Machine-learning estimates, not calculations

Sr(001) deposited on FeSi-type CoSi(110) / estimated r2SCAN+rVV10 (remark: this method has passed no lab check, and failed one on pairs that react) / ideal work of separation (W_sep): 1.94 J/m2
AlP(111)A (F-43m) grown on GaSe(0001) (P-6m2) / estimated r2SCAN+rVV10 / separation work: 0.4 J/m2
Fm-3m TbTe(100) on Im-3m Na(110) / estimated r2SCAN+rVV10 / separation work: 0.52 J/m2
LaRh2(111) (Fd-3m) grown on InSb(111)A (F-43m) / estimated r2SCAN+rVV10 (remark: this method failed a lab check: work of separation) / separation work: 2.03 J/m2
TaN(11-20) (P-62m) grown on MoSi2(001) (I4/mmm) / estimated r2SCAN+rVV10 / separation work: 2.15 J/m2
Mg(0001) (P63/mmc) grown on PbSe(111) (Fm-3m) / estimated r2SCAN+rVV10 (remark: this method failed a lab check: work of separation) / separation work: 0.41 J/m2
BeTe(110) (F-43m) grown on Ca3WO6(001) (P21/c) / estimated r2SCAN+rVV10 / separation work: 1.35 J/m2
SrSn2As2(0001) (R-3m) grown on CaTiSiO5(100) (P21/c) / estimated r2SCAN+rVV10 (remark: this method failed a lab check: work of separation) / separation work: 0.39 J/m2
Ir3Si(001) (I4/mcm) grown on NbRh3(100) (Pm-3m) / estimated r2SCAN+rVV10 / separation work: 7.16 J/m2
Sr4P2O(110) (I4/mmm) grown on Ca5P3O12F(11-20) (P63/m) / estimated r2SCAN+rVV10 / separation work: 0.9 J/m2
RuAl(110) (Pm-3m) grown on MgRh2O4(110) (Fd-3m) / estimated r2SCAN+rVV10 (remark: this method failed a lab check: work of separation) / separation work: 3.42 J/m2
Hf5Te4(110) (I4/m) grown on Cd2GeAs4(001) (Pnma) / estimated r2SCAN+rVV10 (remark: this method failed a lab check: work of separation) / separation work: 1.05 J/m2
Cu3Au(111) deposited on fluorite-type BaF2(111) / estimated r2SCAN+rVV10 (remark: this method failed a lab check: a work of adhesion's change between two substrates) / ideal work of separation (W_sep): 0.5 J/m2
Hf2N2S(0001) (P-3m1) grown on 6H SiC(0001)B / estimated r2SCAN+rVV10 / separation work: 1.92 J/m2
Ga(010) deposited on Co-terminated FeSi-type CoSi(111) / estimated r2SCAN+rVV10 (remark: this method has passed no lab check, and failed one on pairs that react) / ideal work of separation (W_sep): 2.48 J/m2
Ti3O(10-10) (P-31c) grown on ZrTe2(0001) (P-3m1) / estimated r2SCAN+rVV10 / separation work: 1.84 J/m2
P4/mmm TiAlN2(001) [rock salt (100)] on P63/mmc InSe(0001) / estimated r2SCAN+rVV10 (remark: this method failed a lab check: work of separation) / separation work: 0.83 J/m2
TmIn3(100) (Pm-3m) grown on TiGe2(111) (Fddd) / estimated r2SCAN+rVV10 / separation work: 1.88 J/m2
CuAu3(100) (Pm-3m) grown on CuScO2(11-20) (P63/mmc) / estimated r2SCAN+rVV10 (remark: this method failed a lab check: work of separation) / separation work: 1.31 J/m2
Pm-3m BaMoO3(111) on P63/mmc C(0001) / estimated r2SCAN+rVV10 / separation work: 1.38 J/m2
Mo2B(211) (I4/mcm) grown on NiMnSb(100) (F-43m) / estimated r2SCAN+rVV10 / separation work: 3.68 J/m2
TbHg(100) (Pm-3m) grown on ZrGe2(021) (Cmcm) / estimated r2SCAN+rVV10 / separation work: 2.57 J/m2
Pm-3m HfRu(110) on P-3m1 CaMg2Sb2(0001) / estimated r2SCAN+rVV10 (remark: this method failed a lab check: work of separation) / separation work: 1.68 J/m2
La(001) deposited on orthorhombic perovskite-type LaInO3(010) / estimated r2SCAN+rVV10 (remark: this method failed a lab check: a work of adhesion's change between two substrates) / ideal work of separation (W_sep): 3.94 J/m2